Machine-learning estimates, not calculations

With ML-HSE06, we obtain for a nearest-neighbor pair of a W atom occupying a Hf site and a Si atom occupying a Hf site in polar orthorhombic HfO2 a defect-pair binding energy for Si_Hf(0) + W_Hf(+2) → Si_Hf–W_Hf(+2) of 0.74 eV.
Calculations on the Cr interstitial with charge +2 in 4H-SiC with estimated r2SCAN yield a migration enthalpy of 3.17 eV.